Estimates for ideal, clean interfaces

ML-predicted r2SCAN+rVV10 predicts that the CuZn(110)/MoB(112) interface (remark: this method has passed no lab check, and failed one on pairs that react) has an interfacial work of separation of 3.32 J/m2.
ML-predicted r2SCAN+rVV10 predicts that a Hf2Si(001)/Ba2ZrO4(001) stack (remark: this method failed a lab check: work of separation) has an interfacial work of separation of 1.41 J/m2.
ML-predicted r2SCAN+rVV10 predicts that C2/m Ni3Sn4(001) on Fm-3m Ar(111) (remark: this method failed a lab check: work of separation) has an interfacial work of separation of 0.16 J/m2.
ML-predicted r2SCAN+rVV10 gives a NdHg(111)/MoSi2(110) stack an interfacial work of separation of 2.44 J/m2.
ML-predicted r2SCAN+rVV10 predicts that R-3m B(01-12) on Fm-3m BaTe(100) has an interfacial work of separation of 1.18 J/m2.
ML-predicted r2SCAN+rVV10 gives the Tl(0001)/Ta-terminated Ta2N(10−11) interface (remark: this method has passed no lab check, and failed one on pairs that react) an interfacial work of separation of 2.4 J/m2.
ML-predicted r2SCAN+rVV10 predicts that a Ho(10-10)/Ni2Si(100) stack has an interfacial work of separation of 3.86 J/m2.
ML-predicted r2SCAN+rVV10 predicts that a FeGa3(001)/ZnSnSb2(100) stack has an interfacial work of separation of 1.66 J/m2.
ML-predicted r2SCAN+rVV10 predicts that a PdCoO2(0001)/HfS2(0001) stack (remark: this method failed a lab check: work of separation) has an interfacial work of separation of 2.18 J/m2.
ML-predicted r2SCAN+rVV10 predicts that a Fe(100)/LuIr2(100) stack has an interfacial work of separation of 3.54 J/m2.
ML-predicted r2SCAN+rVV10 predicts that a BaSe(100)/AgAlTe2(101) stack has an interfacial work of separation of 0.47 J/m2.
ML-predicted r2SCAN+rVV10 predicts that a K(110)/Cu3Au(110) stack has an interfacial work of separation of 1.29 J/m2.
ML-predicted r2SCAN+rVV10 gives Pm-3m NiAl(110) on Pnma CsPbBr3(010) (remark: this method failed a lab check: work of separation) an interfacial work of separation of 0.56 J/m2.
ML-predicted r2SCAN+rVV10 gives Ir(111) on B-ended HfB2(0001) (aluminium diboride structure) (remark: this method has passed no lab check, and failed one on pairs that react) an interfacial work of separation of 4.86 J/m2.
ML-predicted r2SCAN+rVV10 predicts that a BaNiF6(11-20)/MgH2(100) stack has an interfacial work of separation of 1.22 J/m2.
ML-predicted r2SCAN+rVV10 gives Fddd TiSi2(111) on I4/mmm VNi3(001) an interfacial work of separation of 4.46 J/m2.